These calculated values have been blurred a little, so none is exact

1. bixbyite Y2O3, F_O-Zr_Y complex: approximate HSE06 +2/+1 ionization level above the VBM 5.29 eV
2. HfSiO4, interstitial Ti, q = +4, zircon-type: approximate r2SCAN (remark: r2SCAN's barrier changed by +0.55 eV from the smaller supercell to the larger, so it may not be converged in the cell's size) diffusion barrier (along [0 0 1]) 1.28 eV
3. 2H-AlN, Ge_Al-O_N complex: approximate HSE06 binding energy in the neutral charge state 2.76 eV
4. monoclinic HfO2, 1NN complex of an interstitial H atom with La occupying one Hf site: approximate HSE06 (remark: the host may rearrange around La_Hf–H_i(+2); the host may rearrange around La_Hf(+1)) reaction energy gain for La_Hf(+1) + H_i(+1) → La_Hf–H_i(+2) 0.36 eV
5. hexagonal GaN, Zn_Ga-Li_i pair: approximate HSE06 binding energy (positive if they attract) (Fermi level at the conduction band's bottom) 1 eV
6. HfZrO4 (space group Pc), Si substituting for Hf, an ordered alloy: approximate HSE06 (remark: some electrons of Si_Hf(-2) may be the host's own) (-1/-2) level measured from the valence band maximum 4.87 eV
7. monoclinic ZrO2, La on Zr's site next to Y on Zr's site: approximate HSE06 complex binding energy for total charge -2 -0.14 eV
8. ZnS (space group F-43m), Ni_Zn bound to a nearest-neighbour Zn vacancy with charge -2, zinc-blende, unpaired electrons: 2: approximate r2SCAN migration barrier (in all three dimensions) 0.73 eV